crystal; space group; functional; absorptive part of the interband relative permittivity at 1.5 eV
Yb2SnGe2; P4/mbm; ML-DFT (r2SCAN); 23.9
LaRh3Sn2; P6mm, no. 183; ML-DFT (r2SCAN); 22.2
Ti2PtSe6; C2/m, no. 12; ML-r²SCAN+rVV10; 11.1
Pd4In3Sn; Im-3m; ML-DFT (r2SCAN); 12.1
Mg7Ag16Sb; I4/mmm, no. 139; ML-DFT (r2SCAN); 13.7
Mg5Rh6Hf; Immm, no. 71; ML-DFT (r2SCAN); 15.5
Ti3CNCl; P-3m1; ML-DFT (r2SCAN); 22.6
Co2Mn2Ir; P4/mbm, no. 127; ML-DFT (r2SCAN); 31.2
Ba2Mg4AgSn3; P-4m2, no. 115; ML-DFT (r2SCAN); 13.9
Zn3Ga2Al3; Cmcm, no. 63; ML-DFT (r2SCAN); 48.5
Hf2BiN; P6_3/mmc, no. 194; ML-DFT (r2SCAN); 26.0
Ba2Au2Bi; P4/mbm, no. 127; ML-r²SCAN+rVV10; 16.7